Calculated results with some random noise added

wurtzite GaN (space group P63mc), Al-on-Ga substitution immediately neighbouring Ca on the Ga sublattice by approximate HSE06 -> fixed-charge binding energy (q = +1) 0.38 eV
4H-SiC, Al on Si's site next to B on C's site by approximate HSE06 -> binding energy of the -1 complex 0.5 eV